Compound	Space group	Functional	Result
Hg1 Te3 Zn2	C2	ML-r2SCAN meta-GGA	electronic part of the relative permittivity at the r²SCAN level 9.3
H1 K1 Mo1 O4	P21/c	ML-r2SCAN meta-GGA	ε_∞ 2.73
La3 O48 Sb20 Y9	P63mc	ML-r2SCAN meta-GGA	ε_∞ 4.53
Cu2 Hg1 O4 Rb4	C2/m	ML-HSE06, on the structure from r2SCAN+U	ε_∞ 3.06
Mg1 O5 Sr1 Tm2	Pnma	ML-HSE06 hybrid DFT	ε_∞ 3.65
Gd1 O18 Ti4 V6 Zr1	R-3	ML-HSE06 hybrid DFT	ε_∞ 6.61
Ca1 Se4 Sn3	Pm	ML-r2SCAN meta-GGA	electronic part of the relative permittivity at the r²SCAN level 15.1
Ba1 F5 La1	C2/c	ML-HSE06 hybrid DFT	ε_∞ 2.44
C3 Fe1 Mg3 N3	P63/m	ML-r2SCAN meta-GGA	ε_∞ 6.17
Mo1 Se8 W3	I4/mcm	ML-r2SCAN and r2SCAN+rVV10	ε_∞ 12.1
Al1 Be1 Ga1 Se3 Te1	P1	ML-HSE06 hybrid DFT	ε_∞ 6.46
Bi1 Ca1 F13 Ra2 Sc1	P1	ML-HSE06 hybrid DFT	ε_∞ 2.50
LaAgPoO	P4/nmm	ML-PBE0	ε_∞ 7.99
O6 Sb1 Te1 Tl1	P-1	ML-HSE06 hybrid DFT	ε_∞ 3.64
Al2 Bi2 S3 Se3	P4mm	ML-HSE06 hybrid DFT	ε_∞ 8.5
LiCu3W4O16	P1	ML-r2SCAN meta-GGA	electronic part of the relative permittivity at the r²SCAN level 7.49